{"formula": "(110)-oriented manganese(II) pyroarsenate surface", "sg": "C2/c", "xc": "ML-r2SCAN", "ionization potential [eV]": 6.19}
{"formula": "(110)-oriented KNaLaTaO5 surface", "sg": "P4/nmm", "case": "from the bulk band edges", "xc": "ML-r2SCAN+rVV10", "ionization potential [eV]": 4.80}